Machine-learning estimates, not calculations

ML-r²SCAN+rVV10 gives P6/mmm La10Si8O3(10-10) grown on P4/mbm V3B2(100) a work of separation of 3.36 J/m².
ML-r²SCAN+rVV10 gives P63/mmc Nb2GaC(0001) on Fm-3m Yb(111) a work of separation of 2.66 J/m².
ML-r²SCAN+rVV10 predicts that the magnesium(0001)–Sn-ended titanium tin carbide (0001) (211 MAX type) interface (remark: this method has passed no lab check, and failed one on pairs that react) has a work of separation of 1.6 J/m².
ML-r²SCAN+rVV10 gives Fm-3m hafnium carbide (100) grown on P4/mmm thallium tetrafluoroaluminate (001) (remark: this method failed a lab check: work of separation) a work of separation of 0.36 J/m².
ML-r²SCAN+rVV10 predicts that P4/mbm V3B2(201) grown on P-421c Pd4Se(100) has a work of separation of 4.37 J/m².
ML-r²SCAN+rVV10 gives P63/mmc molybdenum ditelluride (0001) grown on Pm-3m rubidium calcium fluoride (100) a work of separation of 0.24 J/m².
ML-r²SCAN+rVV10 predicts that R-3m RbTbSe2(0001) grown on Fm-3m magnesium oxide (100) has a work of separation of 0.2 J/m².
ML-r²SCAN+rVV10 gives Immm LiC(011) grown on Fdd2 silver(III) oxide (010) a work of separation of 1.92 J/m².
ML-r²SCAN+rVV10 gives Fm-3m scandium nitride (100) grown on I4/mmm K2MgH4(001) a work of separation of 0.36 J/m².
ML-r²SCAN+rVV10 predicts that Fd-3m TiW(110) [bcc (110)] grown on Pm-3m YZn(110) has a work of separation of 3.15 J/m².
ML-r²SCAN+rVV10 predicts that P63/mmc Ti(10-10) on Fm-3m Pd(100) has a work of separation of 5.49 J/m².
ML-r²SCAN+rVV10 gives the cobalt aluminide (110)–O-ended PtCoO2(0001) (delafossite type) interface (remark: this method has passed no lab check, and failed one on pairs that react) a work of separation of 3.74 J/m².